{"compound": "Hf5Ge3 on c-BN(110)", "method": "ML-r²SCAN", "interface energy per unit area [J/m^2]": 3.02}
{"compound": "W₅₀B₂₄Zr₂₆ glass", "method": "ML-r²SCAN", "remark": "a learned potential made the glass", "formation energy per atom (E_form) [eV atom⁻¹]": 0.03}
{"compound": "SrMoO₄", "space_group": "I4₁/a, no. 88", "method": "ML-r²SCAN", "ε(0)": 9.4}
{"compound": "Er7ScBe8Ge4O28", "space_group": "P-421m", "method": "ML-r²SCAN", "remark": "without LO-TO splitting", "top zone-centre optical mode [1/cm]": 986}